AuCu3-type TmIn$_3$(100) contact to tetragonal Ba$_4$As$_2$O(001) by ML-r2SCAN+rVV10 with HSE06 band edges (remark: this method failed a lab check; 4f levels left out) → n-type SBH -0.04 eV
Si$_{0.53125}$Ge$_{0.34375}$Sn$_{0.125}$/SiGe (Ge content 75%) heterojunction (substrate: Si$_{0.40625}$Ge$_{0.59375}$(001)) by ML-HSE06 + spin-orbit coupling (remark: this method failed a lab check) → VBO (Si$_{0.53125}$Ge$_{0.34375}$Sn$_{0.125}$ − Si$_{0.25}$Ge$_{0.75}$) 0.00 eV
intermetallic Sn$_{11}$PbFe$_{24}$ (P-3m1, no. 164) by ML-r²SCAN → shear modulus μ 43.8 GPa
Co3B7O13Br (C2) by ML-HSE → high-frequency relative permittivity 3.30
Cu2Al2TeSe3 (C2), Mg on Al's site by ML-r2SCAN with HSE06 band edges (remark: further charges may be stable) → trap level E$_t$ − E$_v$ (0/−) 0.06 eV
trigonal CaMg$_2$As$_2$(0001) on a cubic RbBr(100) substrate by ML-r2SCAN+rVV10 (remark: this method failed a lab check) → W$_{sep}$ 0.37 J m-2
intermetallic Ti$_{11}$Fe$_{25}$Zn$_{12}$ (P4/mmm, no. 123) by ML-r²SCAN → estimated E$_{gap}$ 0.00 eV
BaCaAcTaO6 (P21/c) by ML-r2SCANh → static ε$_r$ 28.9
intermetallic TiSn$_2$ (Fddd, no. 70) by ML-r²SCAN → electron-phonon resistivity at 300 K 37.4 uOhm cm
As1 Ge1 K6 P1 S7 (P-1, no. 2) by ML-r2SCAN+rVV10 → CBM effective mass 2.43 m₀
Mn (I-43m, no. 217), dilute solid solution of hafnium by ML-r²SCAN → heat of solution ΔH$_{sol}$ from the pure element -0.24 eV
AgTaO$_3$/La$_{0.5}$Y$_{0.5}$Al$_{0.5}$Lu$_{0.5}$O$_3$ heterojunction (substrate: BaHf$_{0.75}$Ti$_{0.25}$O$_3$(001)) by an ML model of a dielectric-dependent hybrid + spin-orbit coupling (remark: this method failed a lab check) → CBO (La$_{0.5}$Y$_{0.5}$Al$_{0.5}$Lu$_{0.5}$O$_3$ − AgTaO$_3$) 2.94 eV